| Compound | Symmetry | Theory | Maximum piezoelectric energy-harvesting figure of merit (FOM) [GPa] |
|---|---|---|---|
| K₂S₃ (potassium trisulfide) | Cmc2₁, orthorhombic | ML-r2SCAN+rVV10 and r2SCAN | 0.62 |
| Cs4Y9Pa2Al3S24 | P-6 | ML-r2SCAN+rVV10 and r2SCAN | 0.78 |
| CaY₂HfSe₆ | Pmn2₁, orthorhombic | ML-r2SCAN | 0.54 |
| Pb3MnSn2O9 | Pmm2 | ML-r2SCAN | 1.92 |